| Compound | Space group | Case | Method | Formation energy [eV] |
|---|---|---|---|---|
| Rb<sub>2</sub>GeO<sub>3</sub> | P2<sub>1</sub>2<sub>1</sub>2<sub>1</sub> | point defect V<sub>Rb</sub>[0], rubidium-rich environment | ML-DFT-r2SCAN | 4.3 |
| YTaO4 | P2/c | neutral Y vacancy, Y-rich | ML-DFT-r2SCAN | 15.1 |
| ordered Ga<sub>0.5</sub>Al<sub>0.5</sub>Pd<sub>3</sub> | P6<sub>3</sub>/mmc | point defect V<sub>Pd</sub>[0], palladium-rich environment | ML-DFT-r2SCAN | 1.1 |
| Rh<sub>6</sub>Co<sub>17</sub>Al<sub>7</sub> | Fm-3m | point defect V<sub>Co</sub>[0], cobalt-rich environment | ML-DFT-r2SCAN | 1.0 |